- a-SiO2-Ta2O5 (molar ratio 81:19): ML-r2SCAN+rVV10 (remark: a learned potential made the glass) Young's modulus 69 GPa
- amorphous Al80Ti20 oxide: ML-r2SCAN+rVV10 (remark: a learned potential made the glass) Young's modulus 156 GPa
- a-C84N8Ge8 (2.926 g/cm3): ML-r2SCAN+rVV10 (remark: a learned potential made the glass) Young's modulus 477 GPa
- a-SiO2-MgO-B2O3 (molar ratio 80.4:16.5:3.1): ML-r2SCAN+rVV10 (remark: a learned potential made the glass) Young's modulus 68 GPa
- a-SnO2-Al2O3-MgO (molar ratio 61:13:26): ML-r2SCAN+rVV10 (remark: a learned potential made the glass) Young's modulus 137 GPa
- amorphous Fe65Al35 oxide: ML-r2SCAN+rVV10 (remark: a learned potential made the glass) Young's modulus 119 GPa
- a-La2O3-BaO (molar ratio 43.9:56.1): ML-r2SCAN+rVV10 (remark: a learned potential made the glass) Young's modulus 52.6 GPa
- a-ZrO2-Bi2O3 (molar ratio 74.2:25.8): ML-r2SCAN+rVV10 (remark: a learned potential made the glass) Young's modulus 87 GPa